Output of a DFT surrogate for known or invented materials:

Task: estimate the ML-r2SCAN with HSE06's shift result for amorphous La52Ti37Zr11 oxide (remark: a learned potential made the glass; this method failed a lab check).
Answer: estimated Tauc optical gap 4.64 eV

Q: What does ML-DFT (r2SCAN) give for amorphous Co56B15P16Y13 (remark: a learned potential made the glass; the modulus is about 15% above a fully relaxed glass's)?
A: The Young's modulus E is 143 GPa.

Q: What does ML-DFT (r2SCAN) give for BaZr(AsO4)2 [P-3]?
A: The conduction-band effective mass is 1.37 m_0.

Q: What does ML-r2SCAN+U give for AcScNpO6 [P-31c]?
A: The bulk modulus B_0 is 123 GPa.

Task: estimate the ML-HSE06 + spin-orbit coupling result for the In0.625Ga0.375As/Al0.375Ga0.625As0.9375Sb0.0625 interface (substrate: InP(001)) (remark: this method failed a lab check).
Answer: barrier height for electrons going from the first layer to the second layer 0.61 eV

Task: estimate the ML-DFT (r2SCAN) result for ZrHf4C4 [I4/m].
Answer: intraband plasma frequency 3.79 eV

Task: estimate the ML-DFT (r2SCAN) result for the (102) surface of Mn3AuAl [P212121].
Answer: surface energy per unit area 1.53 J/m^2

Q: What does ML-r2SCAN with hybrid band edges give for amorphous Ho2Mg2O5 on GaN (remark: a learned potential made the glass; this method failed a lab check; 4f levels left out)?
A: The ΔE_c (insulator relative to the semiconductor) is 1.14 eV.

Task: estimate the ML-DFT (r2SCAN) result for Ir3Ru2Mg [P4/mmm].
Answer: intrinsic resistivity at 300 K 12.7 μΩ-cm

Task: estimate the ML-r2SCAN+D3 result for Se-Ge-As-Si glass (32 at.% Ge, 11 at.% As and 10 at.% Si, balance Se) (remark: a learned potential made the glass).
Answer: estimated bandgap without tail states 1.53 eV

Q: What does ML-DFT (r2SCAN) give for CuMgGe4O10 [I41/amd]?
A: The estimated E_gap is 1.57 eV.

Task: estimate the ML-DFT (r2SCAN) result for Os2NdB2 [Fddd].
Answer: bulk modulus B_0 208 GPa